Predictions of a model fitted to DFT for materials that may not exist:

Calculations on tetragonal La4In8Pd3Rh9 intermetallic (space group P4/mmm) with ML-r2SCAN yield a bulk modulus B of 120 GPa. With ML-r2SCAN, we obtain for amorphous Fe89B11 (remark: a learned potential made the glass; the modulus is about 15% above a fully relaxed glass's) an E-modulus of 156 GPa. With ML-r2SCAN, we obtain for orthorhombic Nd2GeO5 (space group Pnma) (at 300 K) a monoisotopic lattice thermal conductivity of 5.6 W/m·K. With ML-r2SCAN, we obtain for trigonal KSr2La2Pt4Sn2Si6 (space group P-3m1) a bulk modulus B of 64 GPa. With an ML model of a learned potential, we obtain for amorphous Sb26Ge21Si14Se39 a mass density of 4.54 g/cm³. Calculations on rhombohedral NdCr(BO3)2 (space group R-3) (at 300 K) with ML-r2SCAN yield a monoisotopic lattice thermal conductivity of 6.1 W/m·K. Calculations on orthorhombic FeCo2Al8 intermetallic (space group Immm) with ML-r2SCAN yield an unscreened plasma frequency of 2.75 eV. With ML-r2SCAN, we obtain for amorphous Si0.81Y0.19O1.316N0.393 (remark: a learned potential made the glass) a formation energy of -2.58 eV/atom. Calculations on Ge/Fe site exchange in hexagonal Fe6GaGe (iron gallium germanide) (space group P-6m2) (charge: 0) with ML-r2SCAN yield a defect formation energy E_form of a closely spaced antisite pair of 0.91 eV. With ML-r2SCAN with HSE06's shift, we obtain for amorphous 90.5Ta2O5·9.5TeO2 (remark: a learned potential made the glass; this method failed a lab check) a predicted band gap energy by the Tauc method of 4.57 eV. With ML-r2SCAN+rVV10, we obtain for amorphous Sb14Te53S33 (remark: a learned potential made the glass) a mass density of 4.92 g/cm³. With ML-r2SCAN, we obtain for the interface between CaAu5 and β-Ga2O3(001) an interfacial energy γ of -0.04 J m⁻². With ML-r2SCAN, we obtain for silica with a Mg3Au overlayer (remark: a learned potential made the glass; this method failed a lab check) an EWF of 3.37 eV. With ML-r2SCAN, we obtain for the (0001) surface of trigonal Y2Nb2Pb2C3 (yttrium niobium lead carbide) (space group P-3m1) a workfunction of 4.84 eV. With ML-HSE06, we obtain for the (010) surface of triclinic C18H28Cl4Hf4O10Te2Zn (space group P-1) (from the bulk band edges) an ionization energy of 6.56 eV. With ML-HSEsol, we obtain for rhombohedral Y2Sc2O4(OH)2Se (space group R-3m) a high-frequency relative permittivity of 4.36.